Estimates, from a fitted model

# ML-estimated ΔH_f [eV/atom]; ML-estimated incompressibility [GPa]
KBrF2: -1.8, 18.1
Cs2SnF6: -3.0, 18.5
Rb3NaSO5: -2.0, 36.2
HfCu2: -0.18, 133
Cs8Zn2CdBr14: -1.8, 11.7
GdSi2: -0.61, 91
SeZn3 (space group P63/mmc, No. 194): -0.33, 54
Co3Ru: 0.03, 203
Fe2Se3H18S21: -0.24, 15.2
TeH2O6 (space group C2/m): -0.48, 23.7
Cs2RbGdCl6: -2.5, 17.4
Ta4.6V0.4Ga3: -0.27, 186
BiH4S2NO8: -1.2, 33.8
Sm2Pt2O7: -2.2, 209
CoAg (space group F-43m, No. 216): 0.26, 126
NbAl0.6Cu1.4: -0.22, 164
Co3PPdCO7 (space group P21/m, No. 11): -1.6, 87
CaIn2Pd: -0.66, 65
Lu2GeI2 (space group R-3m, No. 166): -1.3, 29.5
Gd3BSe3O3: -2.7, 76
Mn2Pd: -0.28, 108
Rb2Cd2SO6: -1.8, 55
YTlO2: -2.6, 88
HS3C7N7: 0.46, 9.3
O7Sr8: -3.0, 88
Zr2.86N3.8O0.2: -1.8, 214
KSc2F7: -4.0, 65
FeAg3: 0.17, 105
PdSe2O7: -0.68, 21.0
ZnCl5: -0.74, 10.0
WSO6: -1.7, 30.7
CdAl2Cu: -0.10, 87